# Surrogate-model predictions for possibly hypothetical materials (not simulated directly)

We ran ML-r2SCAN+rVV10 on Cr$_5$B$_3$ (112) [I4/mcm] on CaGa$_2$As$_2$ (11-20) [R-3m] (remark: this method failed a lab check) and found that its W$_{sep}$ is 2.88 J m⁻².
When gallium arsenide (111)A [F-43m] on CuRhO$_2$ (01-12) [R-3m] is calculated with ML-r2SCAN+rVV10 (remark: this method failed a lab check), the W$_{sep}$ is 1.44 J m⁻².
We ran ML-r2SCAN+rVV10 on platinum diselenide (0001) [P-3m1] on tantalum disilicide (0001) [P6$_4$22] (remark: this method failed a lab check) and found that its W$_{sep}$ is 1.24 J m⁻².
We ran ML-r2SCAN+rVV10 on molybdenum mononitride (10-10) [P6$_3$mc] on barium tritelluride (001) [P-42$_1$m] (remark: this method failed a lab check) and found that its W$_{sep}$ is 1.48 J m⁻².
We ran ML-r2SCAN+rVV10 on CaGe$_2$O$_5$ (10-1) [P-1] on magnesium tetraboride (100) [Pnma] (remark: this method failed a lab check) and found that its W$_{sep}$ is 1.69 J m⁻².
We ran ML-r2SCAN+rVV10 on Fm-3m BaS(100) on P4/nmm ThOS(001) (remark: this method failed a lab check) and found that its W$_{sep}$ is 0.54 J m⁻².
We ran ML-r2SCAN+rVV10 on Cc Cu2SiSe3(010) on P3221 SiO2(01-11) (remark: this method failed a lab check) and found that its W$_{sep}$ is 1.20 J m⁻².
We ran ML-r2SCAN+rVV10 on I41/amd TiO2(101) on R-3m Sr2NBr(0001) (remark: this method failed a lab check) and found that its W$_{sep}$ is 0.37 J m⁻².